- ScWBO$_6$ (P2$_1$): ML-r2SCAN (remark: without LO-TO splitting) top optical phonon 1274 cm-1
- actinium magnesium iron oxide Ac$_2$MgFeO$_6$ (C2/m), (10-1) slab, from the bulk band edges: ML-HSE06 ionization energy 6.3 eV
- indium iridium oxide In$_2$IrO$_6$ (P222), (110) slab: ML-r2SCAN surface energy 1.1 J/m2
- C$_{18}$H$_{12}$N$_2$NiO$_4$ (100) surface (C2/m): ML-r2SCAN surface energy 0.1 J/m2
- Ca-Ir-Ga-Sn compound CaIrGaSn (Cmc2$_1$): ML-r2SCAN estimated band gap 0.0 eV
- MoRe on amorphous ZrO2: ML-r2SCAN (remark: a learned potential made the glass) unrelaxed work of separation 3.0 J/m²
- nickel monosilicide/3C-SiC(001) stack: ML-r2SCAN interface energy 2.0 J/m²
- MgSc4VGa6Pd8 (I4mm): ML-r2SCAN plasma frequency 3.1 eV